Machine-learning estimates, not calculations

## yttrium monosilicide (010) grown on lead sulfide (110)
ML-estimated r2SCAN+rVV10 results
remark: this method failed a lab check: work of separation
ideal work of separation: 1.5 J/m^2

## palladium(111) grown on Cu3Au(111)
ML-estimated r2SCAN+rVV10 results
ideal work of separation: 3.77 J/m^2

## Zr3Te(110) grown on ilmenite-type calcium stannate (10-14)
ML-estimated r2SCAN+rVV10 results
remark: this method failed a lab check: work of separation
ideal work of separation: 2.85 J/m^2

## P63/mmc Sr(10-10) on Pm-3m TmTl(100)
ML-estimated r2SCAN+rVV10 results
ideal work of separation: 1.74 J/m^2

## Ni3Sn4(100) grown on CoGa(111)
ML-estimated r2SCAN+rVV10 results
ideal work of separation: 3.5 J/m^2

## calcium(001) deposited on Ta-terminated CuAl2-structured ditantalum boride (001)
ML-estimated r2SCAN+rVV10 results
remark: this method has passed no lab check, and failed one on pairs that react
ideal work of separation: 2.05 J/m^2

## Ag3Sn(100) grown on strontium fluoride (110)
ML-estimated r2SCAN+rVV10 results
remark: this method failed a lab check: work of separation
ideal work of separation: 0.42 J/m^2

## PdHg(101) grown on thorium monophosphide (100)
ML-estimated r2SCAN+rVV10 results
ideal work of separation: 1.91 J/m^2

## Ni3Sn4(001) grown on Ca2PI(10-14)
ML-estimated r2SCAN+rVV10 results
remark: this method failed a lab check: work of separation
ideal work of separation: 0.95 J/m^2

## Co2MnAl(111) grown on yttrium tetraboride (100)
ML-estimated r2SCAN+rVV10 results
ideal work of separation: 3.87 J/m^2

## copper monotelluride (001) grown on Al2Ge2O7(100)
ML-estimated r2SCAN+rVV10 results
remark: this method failed a lab check: work of separation
ideal work of separation: 0.27 J/m^2

## V8N(100) grown on TiTc(110)
ML-estimated r2SCAN+rVV10 results
ideal work of separation: 6.12 J/m^2

## Cu2SnTe3(010) grown on hafnium silicate (100)
ML-estimated r2SCAN+rVV10 results
remark: this method failed a lab check: work of separation
ideal work of separation: 0.51 J/m^2

## platinum(100) grown on RbSmS2(11-20)
ML-estimated r2SCAN+rVV10 results
remark: this method failed a lab check: work of separation
ideal work of separation: 1.84 J/m^2

## SrMg(100) grown on potassium arsenide (0001)
ML-estimated r2SCAN+rVV10 results
remark: this method failed a lab check: work of separation
ideal work of separation: 0.8 J/m^2

## NbIr3(100) grown on thulium oxyiodide (001)
ML-estimated r2SCAN+rVV10 results
remark: this method failed a lab check: work of separation
ideal work of separation: 1.12 J/m^2